Approximate values: calculated results with some random noise added.

Question: For a PbO/ZrNBr heterobilayer (remark: this method failed a lab check: barrier for holes), what is the valence band offset ΔE<sub>v</sub> (positive if lower in PbO) in approximate r2SCAN+rVV10 with HSE06 band edges? Answer: -1.69 eV.
For antimony hopping between interstitial positions in trigonal SiO<sub>2</sub> (P3<sub>2</sub>21, α-quartz, 3+ charge state) (remark: The lowest form's or the saddle's largest moves, in the smaller cell and then in HSE06, add up to over 0.8 Å, so HSE06's value is less sure), the upper bound on the 3D migration barrier expected from approximate r²SCAN is about 1.6 eV.
Approximate r2SCAN+rVV10 with HSE06 band edges predicts the conduction band offset ΔE<sub>c</sub> (positive if lower in Mo<sub>0.75</sub>W<sub>0.25</sub>S<sub>2</sub>) for WSeS on Mo0.75W0.25S2 to be -0.06 eV.
In the case of a substitutional nitrogen impurity at the oxygen site complexed with an interstitial hydrogen atom (N<sub>O</sub>–H<sub>i</sub>) in alpha-Al<sub>2</sub>O<sub>3</sub> (remark: N_O–H_i(+4) may not be converged; the host may rearrange around N_O–H_i(+4)), the charge-state transition level (+4/+2) referenced to the VBM from approximate PBE0 is 1.20 eV.
If approximate HSE is used for S on O's site next to interstitial Li in monoclinic HfO2 (P21/c) (remark: S_O–Li_i(+7) may not be converged; the host may rearrange around S_O–Li_i(+7); a level of S_O–Li_i may be missing), the resulting metastable charge-state transition level (+7/+6) under the CBM is 4.71 eV.
With approximate r²SCAN, the charge-state transition level (+5/+3) referenced to the VBM for C on O's site next to Fe on Ga's site in β-Ga2O3 (C2/m) (remark: the host may rearrange around C_O–Fe_Ga(+5); C_O–Fe_Ga(+5) may not be converged) is 0.77 eV.
According to approximate r2SCAN with hybrid band edges, the ΔE<sub>c</sub> (barrier for electrons) for a-Nb<sub>0.9</sub>Hf<sub>0.1</sub>O<sub>2.1</sub>N<sub>0.23</sub> deposited on InAs (remark: a learned potential made the glass; this method failed its lab check) equals 2.20 eV.
Question: For Immm V3B4(001) on Fm-3m SnF3(100) (remark: this method failed a lab check: a barrier's change between two metals on one substrate), what is the Schottky barrier Φ<sub>n</sub> in approximate r2SCAN+rVV10 with HSE06 band edges? Answer: about 0.4 eV.
Turning to a substitutional fluorine impurity at the oxygen site complexed with a substitutional tin impurity at the gallium site (FO–SnGa) in monoclinic ZnGaInO<sub>4</sub> (P2/m, an ordered alloy), the approximate HSE metastable charge-state transition level (+1/0) referenced to the VBM amounts to 2.0 eV.
In the approximate HSE description of a zinc monovacancy complexed with an interstitial hydrogen atom (V<sub>Zn</sub>–H<sub>i</sub>) in zincite (ZnO), the pair binding energy (neutral defects, positive = bound) is 4.39 eV.
Question: For a substitutional phosphorus impurity at the silicon site complexed with a zirconium monovacancy (PSi–VZr) in zircon-type ZrSiO<sub>4</sub> (remark: P_Si–v_Zr can rearrange into a lower defect; v_Zr(-4) may not be converged), what is the pair binding energy (P<sub>Si</sub><sup>+1</sup> + V<sub>Zr</sub><sup>-4</sup> -> (P<sub>Si</sub>-V<sub>Zr</sub>)<sup>-3</sup>, positive = bound) in approximate HSE? Answer: about 1.75 eV.
Turning to a substitutional magnesium impurity at the zirconium site complexed with an interstitial hydrogen atom (Mg<sub>Zr</sub>–H<sub>i</sub>) in m-ZrO<sub>2</sub>, the approximate HSE pair binding energy (E<sub>F</sub> at the CBM, positive = bound) amounts to about -0.02 eV.
Approximate HSE predicts the pair binding energy (neutral defects, positive = bound) for N on O's site next to a vacancy of Ga in InGaZnO4 (P2/m, an ordered alloy) (remark: the host may rearrange around N_O–v_Ga(0); the host may rearrange around v_Ga(0); v_Ga can rearrange into a lower defect) to be 3.5 eV.
The predicted pair binding energy (neutral defects, positive = bound) for a substitutional silicon impurity at the germanium site complexed with an oxygen monovacancy (SiGe–VO) in hexagonal GeO<sub>2</sub>, using approximate HSE, is about -1.34 eV.
When a substitutional carbon impurity at the silicon site complexed with a substitutional oxygen impurity at the nitrogen site (CSi–ON) in β-Si<sub>3</sub>N<sub>4</sub> (P6<sub>3</sub>/m) (remark: C_Si–O_N(-7) can rearrange into a lower defect; the host may rearrange around C_Si–O_N(-7); C_Si–O_N(-7) may not be converged; some electrons of C_Si–O_N(-7) may be the host's own) is treated with approximate HSE, the metastable charge-state transition level (-6/-7) under the CBM is about 0.2 eV.
Result for a film of I4/mmm ZrH<sub>2</sub>(101) on Ia-3 Dy<sub>2</sub>O<sub>3</sub>(110) (remark: this method failed a lab check: work of separation), approximate r2SCAN+rVV10 level, work of separation W<sub>sep</sub>: about 1.12 J/m2.
